# Properties predicted by machine learning for real and hypothetical materials

When Cu_Zn in Sr9Cu2Zn4O14 (space group C2/m, #12) (at the chemical potential limit most favorable to the defect) is calculated with ML-r²SCAN with HSE06 band edges (remark: further charges may be stable), the formation energy (EF = Eg/2) is 0.8 eV.

We ran ML-r²SCAN with HSE06 band edges on N_O in Bi3ScO6 (space group R-3, #148) (at the chemical potential limit most favorable to the defect) (remark: further charges may be stable) and found that its formation energy (EF = Eg/2) is 2.6 eV.